Estimates for ideal, clean interfaces

tetragonal SnO₂(100) on a tetragonal Ga₂AsP(100) [zincblende (110)] substrate
functional: surrogate r²SCAN+rVV10
work of separation: 1.1 J m⁻²

CrB-type NiB(110) on a cubic GaAs(100) substrate
functional: surrogate r²SCAN+rVV10
remark: this method failed a lab check: work of separation
work of separation: 2 J m⁻²

hexagonal TaB₂(0001) on an orthorhombic Pd₇Se₄(110) substrate
functional: surrogate r²SCAN+rVV10
work of separation: 3.9 J m⁻²

cubic Ir(100) on a MAX-phase Ti₂GaN(10-11) substrate
functional: surrogate r²SCAN+rVV10
work of separation: 4.9 J m⁻²

In(101)–SnO2-terminated BaSnO₃(001) (cubic perovskite structure) interface
functional: surrogate r²SCAN+rVV10
remark: this method failed a lab check: a work of adhesion's change between two substrates
work of separation: 1.2 J m⁻²

tetragonal Sn(110) on a monoclinic Sr₂Ru₃O₁₀(100) substrate
functional: surrogate r²SCAN+rVV10
work of separation: 1.7 J m⁻²

Pm-3m NdCd(100) on Pnma Cr3C(001)
functional: surrogate r²SCAN+rVV10
work of separation: 3.6 J m⁻²

cubic LuPd(111) on a cubic SrMg(100) substrate
functional: surrogate r²SCAN+rVV10
work of separation: 2.4 J m⁻²